Machine-learning estimates, not calculations

Crystal  Functional  Remark  Ideal work of separation [J/m2]
P-3m1 NiTe2(0001) on an I-42d AgGaS2(101) substrate  ML-r2SCAN+rVV10  this method failed a lab check: work of separation  0.44
Fd-3m ScNi2(110) on a P42/mnm MgSb2O6(100) substrate  ML-r2SCAN+rVV10  this method failed a lab check: work of separation  3.96
P63/mmc Os(0001) on a Pm-3m ScPd3(111) substrate  ML-r2SCAN+rVV10  -  4.73
P-3m1 Pr2O2S(0001) on an I41/a ZrGeO4(001) substrate  ML-r2SCAN+rVV10  -  1.27
P63/mmc V2GaC(0001) on an I-42d CuInS2(110) substrate  ML-r2SCAN+rVV10  this method failed a lab check: work of separation  3.1
Pnma SrCaSn(100) on a P4/mbm RbAlF4(100) substrate  ML-r2SCAN+rVV10  -  0.52
Fm-3m Pd(111) on I4/m Ti5Se4(100)  ML-r2SCAN+rVV10  -  2.3
I4/mmm Pt2Si(112) on a Pbca PdSe2(001) substrate  ML-r2SCAN+rVV10  this method failed a lab check: work of separation  1.07
I4/mmm CaO2(001) on a Pm-3m RbGeI3(110) substrate  ML-r2SCAN+rVV10  -  0.19
I41/amd Zr9S2(001) on an I-42d SiO2(001) substrate  ML-r2SCAN+rVV10  this method failed a lab check: work of separation  3.26
Fm-3m Pd(110) on a R-3c Ga2O3(0001) substrate  ML-r2SCAN+rVV10  this method failed a lab check: work of separation  1.49
Pnma CaSnO3(001) on a F-43m GaN(110) substrate  ML-r2SCAN+rVV10  -  2.09